Estimates for ideal, clean interfaces

| Compound | Theory | Remark | Work of separation [J m⁻²] |
|---|---|---|---|
| NbC (100) (Fm3̄m) on top of AlGaN₂ (010) (Pmc2₁) [wurtzite (10-10)] | estimated r2SCAN+rVV10 | this method failed a lab check: work of separation | 1.55 |
| Fm-3m Ir(111) on F-43m ZnS(110) | estimated r2SCAN+rVV10 | this method failed a lab check: work of separation | 1.71 |
| ZrW₂ (100) (Fd3̄m) on top of Y₃TaO₇ (010) (C222₁) | estimated r2SCAN+rVV10 | this method failed a lab check: work of separation | 1.91 |
| Fm-3m Co2FeGa(111) on P63mc InN(10-10) | estimated r2SCAN+rVV10 | this method failed a lab check: work of separation | 3 |
| Re (0001) in contact with MoB₂ (101̄4) | estimated r2SCAN+rVV10 | this method has passed no lab check, and failed one on pairs that react | 4.42 |
| GaN (112̄0) (P6₃mc) on top of CaPtF₆ (011̄2) (R3̄) | estimated r2SCAN+rVV10 | - | 1 |
| HfB₂ (112̄0) (P6/mmm) on top of SrO₂ (001) (I4/mmm) | estimated r2SCAN+rVV10 | this method failed a lab check: work of separation | 5.24 |
| ZrW₂ (110) (Fd3̄m) on top of RhF₃ (011̄2) (R3̄c) | estimated r2SCAN+rVV10 | this method failed a lab check: work of separation | 3.5 |
| Ra (110) (Im3̄m) on top of AuSn (0001) (P6₃/mmc) | estimated r2SCAN+rVV10 | - | 2.12 |
| Mo (110) in contact with β-silicon nitride-structured Si₃N₄ (0001) | estimated r2SCAN+rVV10 | this method failed its lab check | 3.2 |
| Mo(110) on NbSi2(0001) (C40 structure) | estimated r2SCAN+rVV10 | this method has passed no lab check, and failed one on pairs that react | 4.68 |
| ZrN (100) (Fm3̄m) on top of PbTiO₃ (100) (P4mm) | estimated r2SCAN+rVV10 | this method failed a lab check: work of separation | 1.93 |
| V₂C (010) (Pbcn) on top of TbHg (111) (Pm3̄m) | estimated r2SCAN+rVV10 | - | 3.36 |
| P21/c Pd7Se2(10-1) on Pm-3m LaAlO3(100) | estimated r2SCAN+rVV10 | this method failed a lab check: work of separation | 1.45 |
| Hf (0001) in contact with Al-terminated AlB₂ (0001) | estimated r2SCAN+rVV10 | this method has passed no lab check, and failed one on pairs that react | 3.78 |
| Sn (101) (I4₁/amd) on top of NaH (100) (Fm3̄m) | estimated r2SCAN+rVV10 | this method failed a lab check: work of separation | 0.38 |
| NiSi (001) (Pnma) on top of Sr₂Sn (100) (Pnma) | estimated r2SCAN+rVV10 | this method failed a lab check: work of separation | 1.7 |
| Pnma NiSi(111) on Fm-3m Al(111) | estimated r2SCAN+rVV10 | - | 3.08 |
| Ta (100) (Im3̄m) on top of HfSi₂ (010) (Cmcm) | estimated r2SCAN+rVV10 | - | 4.46 |
| R-3c Zr3O(10-11) on P-3m1 Co2AlSi2(01-11) | estimated r2SCAN+rVV10 | - | 3.22 |
| Be(0001) on TiO2(001) (anatase structure) | estimated r2SCAN+rVV10 | this method failed a lab check: a work of adhesion's change between two substrates | 1.31 |
| HfTe₅ (021) (Cmcm) on top of Nb₄O₅ (100) (P4₂/nmc) | estimated r2SCAN+rVV10 | - | 1.83 |
| AgGaTe₂ (110) (I4̄2d) on top of CdSnAs₂ (110) (I4̄2d) | estimated r2SCAN+rVV10 | - | 1.05 |
| P-3m1 NiTe2(0001) on Cmcm TaB(010) | estimated r2SCAN+rVV10 | - | 3.01 |